Surrogate-model predictions

{"formula": "Sr(0001) [P63/mmc]/CuAl2(101) [I4/mcm]", "xc": "ML-estimated r2SCAN+rVV10", "W_sep [J/m2]": 1.7}
{"formula": "Cu3Al(100) [Pmmn]/AuSn(0001) [P63/mmc]", "xc": "ML-estimated r2SCAN+rVV10", "W_sep [J/m2]": 2.4}
{"formula": "SrPd5(0001) [P6/mmm]/MgO2H2(0001) [P-3m1]", "xc": "ML-estimated r2SCAN+rVV10", "remark": "this method failed a lab check: work of separation", "W_sep [J/m2]": 0.6}
{"formula": "BeO2H2(001) [P212121]/Te(10-10) [P3121]", "xc": "ML-estimated r2SCAN+rVV10", "W_sep [J/m2]": 0.3}
{"formula": "Re(0001) [P63/mmc]/YB12(111) [Fm-3m]", "xc": "ML-estimated r2SCAN+rVV10", "W_sep [J/m2]": 6.3}
{"formula": "Pmn21 WTe2(001) on P63/mmc MoS2(0001)", "xc": "ML-estimated r2SCAN+rVV10", "remark": "this method failed a lab check: work of separation", "W_sep [J/m2]": 0.3}
{"formula": "P63/mmc LiO(0001) on Pm-3m TlBr(110)", "xc": "ML-estimated r2SCAN+rVV10", "W_sep [J/m2]": 0.8}
{"formula": "IrSi(011) [Pnma]/Ba2ZnSb2(011) [Ibam]", "xc": "ML-estimated r2SCAN+rVV10", "remark": "this method failed a lab check: work of separation", "W_sep [J/m2]": 1.6}
{"formula": "BN(110) [F-43m]/BaO2H2(001) [P21/c]", "xc": "ML-estimated r2SCAN+rVV10", "W_sep [J/m2]": 0.5}
{"formula": "LiZn(100) [Fd-3m]/Co2MnSn(100) [Fm-3m]", "xc": "ML-estimated r2SCAN+rVV10", "W_sep [J/m2]": 3.6}
{"formula": "Al(111) on TiAl-terminated Ti3AlN(001)", "xc": "ML-estimated r2SCAN+rVV10", "remark": "this method has passed no lab check, and failed one on pairs that react", "W_sep [J/m2]": 2.4}
{"formula": "Ti5Si3(10-11) [P63/mcm]/SnS(100) [Pnma]", "xc": "ML-estimated r2SCAN+rVV10", "remark": "this method failed a lab check: work of separation", "W_sep [J/m2]": 2.2}
{"formula": "Ta5Ge3(110) [I4/mcm]/LiI(110) [Fm-3m]", "xc": "ML-estimated r2SCAN+rVV10", "remark": "this method failed a lab check: work of separation", "W_sep [J/m2]": 0.9}
{"formula": "Pa(110) [I4/mmm]/HfSiS(001) [P4/nmm]", "xc": "ML-estimated r2SCAN+rVV10", "W_sep [J/m2]": 1.9}
{"formula": "CoCr2O4(110) [Fd-3m]/Nd2S3(101) [Pnma]", "xc": "ML-estimated r2SCAN+rVV10", "W_sep [J/m2]": 1.3}
{"formula": "Bi2Ru2O7(111) [Fd-3m]/CaMg2Bi2(0001) [P-3m1]", "xc": "ML-estimated r2SCAN+rVV10", "remark": "this method failed a lab check: work of separation", "W_sep [J/m2]": 1.5}
{"formula": "P21/c Pt5Se4(001) on Fm-3m CaTe(100)", "xc": "ML-estimated r2SCAN+rVV10", "remark": "this method failed a lab check: work of separation", "W_sep [J/m2]": 0.8}
{"formula": "TiSi2(010) [Cmcm]/PaAs(100) [Fm-3m]", "xc": "ML-estimated r2SCAN+rVV10", "W_sep [J/m2]": 2.3}
{"formula": "Zr3Te(100) [I-4]/PrOCl(001) [P4/nmm]", "xc": "ML-estimated r2SCAN+rVV10", "remark": "this method failed a lab check: work of separation", "W_sep [J/m2]": 0.8}
{"formula": "WTe2(001) [Pmn21]/MoTe2(0001) [P63/mmc]", "xc": "ML-estimated r2SCAN+rVV10", "remark": "this method failed a lab check: work of separation", "W_sep [J/m2]": 0.3}
{"formula": "HoTe(100) [Fm-3m]/Ga2O3(10-11) [R-3c]", "xc": "ML-estimated r2SCAN+rVV10", "remark": "this method failed a lab check: work of separation", "W_sep [J/m2]": 1.8}
{"formula": "Pmc21 ScAlN2(110) [wurtzite (10-10)] on Im-3 IrAs3(110)", "xc": "ML-estimated r2SCAN+rVV10", "W_sep [J/m2]": 1.5}
{"formula": "Na(110) on Ti-terminated Ti2SC(0001)", "xc": "ML-estimated r2SCAN+rVV10", "remark": "this method has passed no lab check, and failed one on pairs that react", "W_sep [J/m2]": 1.2}
{"formula": "Hf(10-11) [P63/mmc]/WP2(010) [Cmc21]", "xc": "ML-estimated r2SCAN+rVV10", "W_sep [J/m2]": 3.8}
{"formula": "KCl(110) [Fm-3m]/YCrO3(001) [Pnma]", "xc": "ML-estimated r2SCAN+rVV10", "W_sep [J/m2]": 0.6}
{"formula": "PrCd(110) [Pm-3m]/PrPt2(110) [Fd-3m]", "xc": "ML-estimated r2SCAN+rVV10", "W_sep [J/m2]": 2.8}
{"formula": "Ba3GeO(010) [Pnma]/MgS(100) [Fm-3m]", "xc": "ML-estimated r2SCAN+rVV10", "W_sep [J/m2]": 0.7}
{"formula": "Pm-3m PaIr3(100) on P4/mbm V3B2(100)", "xc": "ML-estimated r2SCAN+rVV10", "W_sep [J/m2]": 6.9}
{"formula": "Im-3m V(100) on I41/amd YSi2(001)", "xc": "ML-estimated r2SCAN+rVV10", "W_sep [J/m2]": 4}
{"formula": "BAs(111)A [F-43m]/CaH2(001) [Pnma]", "xc": "ML-estimated r2SCAN+rVV10", "W_sep [J/m2]": 2.1}
{"formula": "HfO2(010) [Pbca]/B6O(01-12) [R-3m]", "xc": "ML-estimated r2SCAN+rVV10", "W_sep [J/m2]": 3.5}
{"formula": "BaSnO3(110) [Pm-3m]/Sc4C3(110) [I-43d]", "xc": "ML-estimated r2SCAN+rVV10", "W_sep [J/m2]": 2.9}